Machine-learning estimates, not calculations

Compound & Functional & Remark & Work of separation [J m-2] \\
\hline
cubic Pd$_{13}$Te$_{3}$ (100) with a tetragonal MnPd (001) overlayer & estimated r2SCAN+rVV10 & - & 3.54 \\
tetragonal AlGaAs$_{2}$ (001) [zincblende (100)] with an orthorhombic ZrGe (110) overlayer & estimated r2SCAN+rVV10 & this method failed a lab check: work of separation & 1.47 \\
P6/mmm TiB2(10-12) on P63/mmc MoTe2(0001) & estimated r2SCAN+rVV10 & this method failed a lab check: work of separation & 1.12 \\
Pm-3m NbRh3(100) on Pnma CaTiO3(100) & estimated r2SCAN+rVV10 & this method failed a lab check: work of separation & 1.98 \\
cubic TlCl (100) with a trigonal Nd$_{2}$O$_{2}$Se (01-11) overlayer & estimated r2SCAN+rVV10 & - & 0.32 \\
orthorhombic SiSe$_{2}$ (110) with a cubic HfN (100) overlayer & estimated r2SCAN+rVV10 & this method failed a lab check: work of separation & 0.75 \\
Pnma IrGe(011) on I4/mcm Mo5Si3(101) & estimated r2SCAN+rVV10 & - & 3.43 \\
CuAu (101) bonded to β-gallia-type Ga$_{2}$O$_{3}$ (100) & estimated r2SCAN+rVV10 & this method failed a lab check: a work of adhesion's change between two substrates & 0.81 \\
cubic VH$_{2}$ (110) with a cubic TiC (100) overlayer & estimated r2SCAN+rVV10 & - & 2.55 \\
cubic CdSe (110) with a hexagonal Os (0001) overlayer & estimated r2SCAN+rVV10 & this method failed a lab check: work of separation & 1.89 \\
Bi (0001) bonded to AlN (11−20) & estimated r2SCAN+rVV10 & this method failed its lab check & 0.5 \\
P63/mmc NiAs(10-10) on P-31c Ti3O(0001) & estimated r2SCAN+rVV10 & - & 3.72 \\
rhombohedral RbSmSe$_{2}$ (10-14) with a rhombohedral LaCuO$_{3}$ (11-20) overlayer & estimated r2SCAN+rVV10 & this method failed a lab check: work of separation & 1.19 \\
Fm-3m YPo(100) on I-4 ZnIn2Te4(001) & estimated r2SCAN+rVV10 & this method failed a lab check: work of separation & 0.74 \\
Pnma IrSi(010) on I-4 Zr3Te(101) & estimated r2SCAN+rVV10 & - & 3.55 \\
Cmcm NiB(111) on Fm-3m Ir2P(100) & estimated r2SCAN+rVV10 & - & 5.32 \\